Estimates, from a fitted model

For each compound: ML-estimated thermal conductivity [W/(m K)]; ML-estimated atomic volume [Å³]; ML-estimated Debye θ [K]
S1 Te1 = 1.91, 27.7, 170
Ni1 O1 Y1 = 11.5, 14.20, 390
PCl5 (Pbcm) = 1.23, 28.0, 160
Cu1 Dy1 Sb1 = 7.1, 21.7, 290
Zr₀.₉Ti₀.₁CoSb = 11.9, 18.46, 390
Ag3 Li1 Se2 = 0.406, 20.2, 180
Ga1 Na1 Se2 = 1.62, 24.2, 210
Ce2 Cl6 O19 = 1.86, 14.93, 240
Cu1 Li2 Si1 = 80, 12.86, 460
Li2GeB2Se6 = 2.15, 21.9, 220
Ca2 Fe1 O6 Sb1 = 4.18, 11.63, 560
P7Rh12Yb2 = 5.6, 14.14, 310
F4 Na1 Tb1 = 4.12, 12.92, 380
GaSiAgS4 = 0.86, 21.4, 280
Na1 Sc3 Si1 Te7 = 0.94, 28.9, 190
Fe₁.₉₅Mn₀.₀₅Ge₃ = 2.95, 14.08, 400